Surrogate-model predictions for real and hypothetical materials (not calculations).

Task: estimate the ML-DFT (r2SCAN) result for amorphous P38Si62 at 2.236 g/cm³ (remark: a learned potential made the glass).
Answer: static dielectric constant ε_0 15.5

Task: estimate the ML-DFT (r2SCAN) result for Sb₄Y₅Zn in I4/m, #87.
Answer: E_f -1.12 eV atom⁻¹

Task: estimate the ML-r2SCAN+rVV10 with HSE06 band edges result for a zinc vacancy defect in Ni₃S₄Se₂Zn₃ in P4̄2c, #112 (in the growth that favours it most) (remark: further charges may be stable).
Answer: defect formation energy E^f for a mid-gap Fermi level 0.95 eV

Task: estimate the ML-DFT (r2SCAN) result for Si₀.₅₁Y₀.₃₉Al₀.₁O₁.₇₅₅ glass (remark: a learned potential made the glass).
Answer: energy of formation per atom -3.29 eV atom⁻¹

Q: What does ML-DFT (r2SCAN) give for an As₄Ca₄Pb(001) slab in Cmce, #64?
A: The r²SCAN ΔE_ads(O) is -0.31 eV.

Q: What does ML-DFT (r2SCAN) give for ordered Ba₀.₈₇₅Ca₀.₁₂₅O₂ in I4̄2m, #121?
A: The conduction-band effective mass is 1.05 m_0.

Task: estimate the ML-hybrid DFT (HSE06) result for Al₂ReSi in P4₂nm, #102.
Answer: predicted VBM–CBM gap 0.59 eV

Q: What does ML-HSE06+D3 give for FO₉Sb₃Sn₂ in R3̄, #148?
A: The predicted VBM–CBM gap is 2.50 eV.